ML estimates (not calculations)

Calculations on SrBi2Ge3O9(TeO3) (P213) with ML-r2SCAN yield a shear modulus of 42 GPa.
Calculations on Si8Ge2Se3O9 (P-3) with ML-r2SCAN yield a shear modulus of 20 GPa.
With ML-r2SCAN, we obtain for LaTiVO6 (Cm) a static dielectric constant of 25.
Calculations on SiCaON glass (31.7 at.% Si, 6 at.% Ca, 47.9 at.% O and 14.3 at.% N) with ML-r2SCAN+rVV10 (remark: a learned potential made the glass) yield a Young's modulus of 95 GPa.